Estimated by a model fitted to DFT

Task: estimate the estimated r2SCAN+rVV10 result for rhombohedral Bi(01-12) deposited on orthorhombic GeSe(100) (remark: this method failed a lab check: work of separation).
Answer: work of separation W_sep 0.38 J m-2

Q: What does estimated r2SCAN+rVV10 give for CuAu-I-type MnPt(101) deposited on cubic LaSn3(100)?
A: The work of separation W_sep is 2.4 J m-2.

Q: What does estimated r2SCAN+rVV10 give for tetragonal Zr2Ni(110) deposited on fcc Cu(110)?
A: The work of separation W_sep is 3.72 J m-2.

Q: What does estimated r2SCAN+rVV10 give for hexagonal Pt2Ge(10-10) deposited on polar orthorhombic ZrO2(110) (remark: this method failed a lab check: work of separation)?
A: The work of separation W_sep is 1.38 J m-2.

Task: estimate the estimated r2SCAN+rVV10 result for CsCl-type TbMg(100) deposited on cubic Fe3O4(100).
Answer: work of separation W_sep 3.72 J m-2

Q: What does estimated r2SCAN+rVV10 give for NaCl-type LiI(100) deposited on tetragonal BaZrN2(001)?
A: The work of separation W_sep is 0.51 J m-2.

Q: What does estimated r2SCAN+rVV10 give for Cu3Au-type HfIr3(100) deposited on hexagonal Ru(10-10)?
A: The work of separation W_sep is 5.97 J m-2.

Task: estimate the estimated r2SCAN+rVV10 result for AlB2-type ThNi2(10-10) deposited on cubic LuNiSb(100) (remark: this method failed a lab check: work of separation).
Answer: work of separation W_sep 3.08 J m-2

Task: estimate the estimated r2SCAN+rVV10 result for Re(0001) on SiO2(111) (α-cristobalite structure) (remark: this method failed a lab check: a work of adhesion's change between two substrates).
Answer: work of separation W_sep 1 J m-2

Task: estimate the estimated r2SCAN+rVV10 result for orthorhombic AuSn4(110) deposited on rhombohedral Ni3Se2(10-11).
Answer: work of separation W_sep 0.91 J m-2

Task: estimate the estimated r2SCAN+rVV10 result for hexagonal ScB2(0001) deposited on orthorhombic perovskite YScO3(100) (remark: this method failed a lab check: work of separation).
Answer: work of separation W_sep 2.23 J m-2

Q: What does estimated r2SCAN+rVV10 give for orthorhombic Cu2GeTe3(010) deposited on MgCu2-type HfMo2(110)?
A: The work of separation W_sep is 2.89 J m-2.

Q: What does estimated r2SCAN+rVV10 give for trigonal TiTe2(0001) deposited on tetragonal MoO2(100)?
A: The work of separation W_sep is 0.34 J m-2.

Task: estimate the estimated r2SCAN+rVV10 result for α-Ti3SiC2(0001) deposited on cubic AlAs(111)B (remark: this method failed a lab check: work of separation).
Answer: work of separation W_sep 3.55 J m-2

Task: estimate the estimated r2SCAN+rVV10 result for brownmillerite Ca2Al2O5(010) deposited on orthorhombic YAlO3(001).
Answer: work of separation W_sep 3.04 J m-2

Task: estimate the estimated r2SCAN+rVV10 result for body-centered tetragonal Pa(101) deposited on HfO2(010) (Pbca) (remark: this method failed a lab check: work of separation).
Answer: work of separation W_sep 2.84 J m-2

Q: What does estimated r2SCAN+rVV10 give for CrB-type TaB(010) deposited on trigonal Se(10-10) (remark: this method failed a lab check: work of separation)?
A: The work of separation W_sep is 3.7 J m-2.

Q: What does estimated r2SCAN+rVV10 give for orthorhombic BaAg2(011) deposited on cubic SrMg(100)?
A: The work of separation W_sep is 1.2 J m-2.

Q: What does estimated r2SCAN+rVV10 give for 413 MAX phase AlTi4N3(0001) deposited on rhombohedral NaRhO2(10-14) (remark: this method failed a lab check: work of separation)?
A: The work of separation W_sep is 4.14 J m-2.

Q: What does estimated r2SCAN+rVV10 give for orthorhombic RuB2(110) deposited on orthorhombic Bi2TeO5(100) (remark: this method failed a lab check: work of separation)?
A: The work of separation W_sep is 1.35 J m-2.

Task: estimate the estimated r2SCAN+rVV10 result for the Mg(0001)/CaMoO4(112) interface (remark: this method failed a lab check: a work of adhesion's change between two substrates).
Answer: work of separation W_sep 0.79 J m-2

Q: What does estimated r2SCAN+rVV10 give for fcc Cu(100) deposited on TiSi2(001) (Fddd)?
A: The work of separation W_sep is 3.14 J m-2.

Q: What does estimated r2SCAN+rVV10 give for orthorhombic Y4C5(010) deposited on 3C-Ag(100)?
A: The work of separation W_sep is 1.89 J m-2.

Task: estimate the estimated r2SCAN+rVV10 result for the Zn(0001)/baddeleyite-type HfO2(−111) interface (remark: this method failed a lab check: a work of adhesion's change between two substrates).
Answer: work of separation W_sep 0.65 J m-2